A fitted model's guesses for known or invented materials (not first-principles results).

With ML-r²SCAN with HSE06's shift, we obtain for amorphous TiO₂-HfO₂-Al₂O₃ (41.4 mol% HfO₂ and 14.9 mol% Al₂O₃, balance TiO₂) (remark: a learned potential made the glass; this method failed a lab check) a predicted Tauc band gap of 4.26 eV.